| Formula | Space group | System | Method | Remark | (1+/0) level relative to the valence band maximum [eV] |
|---|---|---|---|---|---|
| KNaSeO3 | P-3m1 | Na on Se's site | ML-HSE06 | further charges may be stable | 1.80 |
| Ag2O3 | Fdd2 | F-on-O substitution | ML-r2SCAN with HSE06 band edges | further charges may be stable | 1.41 |
| NbS3 | P-1 | N on S's site | ML-HSE06 | further charges may be stable | 0.43 |
| FrZn4P3 | P4/mmm | P vacancy | ML-DD-RSH-CAM | further charges may be stable | 1.17 |
| ordered Ga1.75Al0.25O3 | P-1 | Pm-on-Ga substitution | ML-HSE06 | further charges may be stable; 4f levels left out | 0.72 |
| Ba3V2O8 | R-3m | Ni on V's site | ML-r2SCAN with HSE06 band edges | further charges may be stable | 1.84 |
| AgZnPS4 | Pna21 | Co-on-Zn substitution | ML-r2SCAN with HSE06 band edges | further charges may be stable | 0.24 |
| ordered Mg0.5Zn0.5Se | P3m1 | Ga-on-Zn substitution | ML-r2SCAN+rVV10 with HSE06 band edges | further charges may be stable | 2.62 |
| BeSiAsP | Cc | Al-on-Be substitution | ML-r2SCAN with HSE06 band edges | further charges may be stable | 1.63 |
| Ca2GeTe3 | Immm | Te vacancy | ML-r2SCAN+rVV10 with HSE06 band edges | further charges may be stable | 1.06 |
| Sr2CoTaO6 | Fm-3m | Ho-on-Sr substitution | ML-DD-RSH-CAM | further charges may be stable; 4f levels left out | 3.61 |
| BaAl(BO3)F2 | P-62c | K on Ba's site | ML-HSE06 | further charges may be stable | 0.40 |
| WSeS | P-3m1 | Sn-on-Se substitution | ML-DD-RSH-CAM | further charges may be stable | 0.04 |
| Tl6WO12 | R-3 | H interstitial defect | ML-DD-RSH-CAM | further charges may be stable | 2.24 |
| K3OI | Pm-3m | O vacancy | ML-r2SCAN+rVV10 with HSE06 band edges | further charges may be stable | 2.07 |
| Ge2N2O | Cmc21 | N antisite on the O site | ML-r2SCAN | further charges may be stable | 0.36 |
| ordered In1.0625Al0.9375O3 | P-1 | interstitial In | ML-r2SCAN with HSE06 band edges | further charges may be stable | 3.93 |
| InSb | P63mc | Te-on-Sb substitution | ML-r2SCAN+rVV10 with HSE06 band edges | further charges may be stable | 0.35 |
| MgZn3F8 | Cm | F vacancy | ML-DD-RSH-CAM | further charges may be stable | 8.15 |
| Sr2InAlSe5 | Cmc21 | F-on-Se substitution | ML-HSE06 | further charges may be stable | 2.15 |
| K3BaYZrSb4 | P1 | Sb on K's site | ML-DD-RSH-CAM | further charges may be stable | 0.82 |
| Ca2Tb2Se5 | P-3m1 | Y on Se's site | ML-r2SCAN+rVV10 with HSE06 band edges | further charges may be stable; 4f levels left out | 2.01 |
| Ba2VN3 | Cmce | S on N's site | ML-HSE06 | further charges may be stable | 1.92 |
| YCu3O6 | C2/c | Cl on O's site | ML-r2SCAN with HSE06 band edges | further charges may be stable | 1.38 |
| KCdAlTe3 | C2/c | Cd antisite on the Al site | ML-HSE06 | further charges may be stable | 0.25 |
| Ag2CdSnSeS3 | Cm | Li on Cd's site | ML-r2SCAN+rVV10 with HSE06 band edges | further charges may be stable | 0.01 |
| TiSn7O16 | Cmmm | interstitial Sn | ML-r2SCAN with HSE06 band edges | further charges may be stable | 3.27 |
| MnBeTe2 | P3m1 | Gd-on-Mn substitution | ML-r2SCAN+rVV10 with HSE06 band edges | further charges may be stable; 4f levels left out | 1.71 |
| TlLuTe2 | R-3m | Sb on Te's site | ML-r2SCAN+rVV10 with HSE06 band edges | further charges may be stable | 0.01 |
| Hf3Se2S4 | C2/m | S vacancy | ML-r2SCAN+rVV10 with HSE06 band edges | further charges may be stable | 1.54 |
| Zr3GeO8 | I-42m | interstitial Zr | ML-r2SCAN with HSE06 band edges | further charges may be stable | 4.29 |
| BaSrPuO6 | P312 | O vacancy | ML-DD-RSH-CAM | further charges may be stable | 2.93 |